Estimates, from a fitted model

# ML-estimated longitudinal wave velocity [km·s⁻¹]; ML-estimated thermal conductivity [W/(m K)]; ML-estimated formation enthalpy [eV/atom]; ML-estimated volume per atom [Å³]
LuNi0.9Co0.1Sb: 4.5, 2.99, -0.9, 20.0
La3SmPd4: 3.4, 16.4, -0.8, 24.6
MoO4Pd: 4.2, 6.1, -1.5, 13.58
BaGa2Te4: 2.8, 1.08, -0.9, 34.6
Ir0.09Ru0.91Se2: 5.6, 7.3, -0.55, 17.49
AlGaIr: 5.0, 20.0, -0.68, 14.71
Hf0.01Rb0.99SbFe: 3.0, 2.79, -0.26, 30.2
Ba0.92Ni4Sb4.31Sn7.69: 4.2, 17.4, -0.33, 22.9
Ba3CaTe4: 3.4, 2.34, -2.0, 39.7
Mg2Si0.79Ge0.15Sn0.05Sb0.01: 7.1, 3.49, -0.25, 21.6
zirconium tetraiodide: 2.1, 0.75, -1.0, 41.2
Ni0.75Os0.25: 5.5, 48.5, 0.05, 11.66
Cu2Ge0.8Al0.2Se3 (Imm2, no. 44): 3.8, 1.62, -0.36, 21.6
LuNi0.82Co0.18Sb: 4.4, 2.60, -0.9, 20.2
BCaNPt: 5.4, 9.6, -1.1, 13.67
GaK2LiP2 (Ibam, no. 72): 4.7, 2.25, -0.67, 23.3